formula & system & theory & enthalpy of solution from the pure element [eV] \\
\hline
body-centered cubic vanadium & single palladium impurity atom & ML-DFT-r2SCAN & -1.01 \\